Surrogate-model predictions

Crystal & Method & Remark & Work of separation [J m⁻²] \\
\hline
YCuS$_{2}$ (001)/GeSe (100) junction & ML-predicted r2SCAN+rVV10 & - & 0.42 \\
Cu (001) on top of RuB$_{2}$ (210) & ML-predicted r2SCAN+rVV10 & this method has passed no lab check, and failed one on pairs that react & 3.24 \\
CuZn (110) on top of corundum-structured In$_{2}$O$_{3}$ (11−20) & ML-predicted r2SCAN+rVV10 & this method failed a lab check: a work of adhesion's change between two substrates & 1.3 \\
In (001)/BaTe$_{2}$ (112) junction & ML-predicted r2SCAN+rVV10 & this method failed a lab check: work of separation & 0.75 \\